Within ML-r2SCAN meta-GGA, MgRu4Al7 (C2) is found to have a ρλ along the most favorable axis of 24.5 ×10⁻¹⁶ Ω m². SnMo2O5 (P4/nmm) was studied in ML-r2SCAN+rVV10, where its ρλ along the most favorable axis equals 25.1 ×10⁻¹⁶ Ω m². Within ML-r2SCAN+rVV10, Sr$_2$AgTe (Amm2) is found to have a ρλ along the most favorable axis of 21.6 ×10⁻¹⁶ Ω m². Within ML-r2SCAN+rVV10, La$_2$InBi$_4$ (P$\bar{4}$m2) is found to have a ρλ along the most favorable axis of 20.7 ×10⁻¹⁶ Ω m². HfFe$_4$Al$_2$Si (R$\bar{3}$m) was studied in ML-r2SCAN meta-GGA, where its ρλ along the most favorable axis equals 20.3 ×10⁻¹⁶ Ω m². ZrMn2CuPoSb3 (P4/nmm) was studied in ML-r2SCAN meta-GGA, where its ρλ along the most favorable axis equals 22.2 ×10⁻¹⁶ Ω m². CrIr$_4$Ga$_3$ (R$\bar{3}$m) was studied in ML-r2SCAN meta-GGA, where its ρλ along the most favorable axis equals 26.5 ×10⁻¹⁶ Ω m². ErSi$_8$Ni$_{10}$B (R$\bar{3}$m) was studied in ML-r2SCAN meta-GGA, where its ρλ along the most favorable axis equals 16.0 ×10⁻¹⁶ Ω m². Within ML-r2SCAN meta-GGA, Ti3Os4Al2 (C2/m) is found to have a ρλ along the most favorable axis of 18.4 ×10⁻¹⁶ Ω m². Within ML-r2SCAN meta-GGA, Sr$_2$FeSi$_2$C$_2$ (I4mm) is found to have a ρλ along the most favorable axis of 41.4 ×10⁻¹⁶ Ω m². Sr$_2$Rh$_3$Ga$_3$ (Pmmm) was studied in ML-r2SCAN meta-GGA, where its ρλ along the most favorable axis equals 17.6 ×10⁻¹⁶ Ω m². Within ML-r2SCAN meta-GGA, Sc$_4$TiCrGe$_6$Ir$_6$ (Amm2) is found to have a ρλ along the most favorable axis of 15.6 ×10⁻¹⁶ Ω m². LaRhAuSn$_2$ (P4/nmm) was studied in ML-r2SCAN meta-GGA, where its ρλ along the most favorable axis equals 12.5 ×10⁻¹⁶ Ω m². Ca$_5$Rh$_6$Te (Cmmm) was studied in ML-r2SCAN meta-GGA, where its ρλ along the most favorable axis equals 14.8 ×10⁻¹⁶ Ω m². Within ML-r2SCAN meta-GGA, Ba2La5 (C2/c) is found to have a ρλ along the most favorable axis of 29.5 ×10⁻¹⁶ Ω m². Within ML-r2SCAN meta-GGA, La$_8$AlSn$_3$Pt$_{24}$ (C2/m) is found to have a ρλ along the most favorable axis of 23.3 ×10⁻¹⁶ Ω m².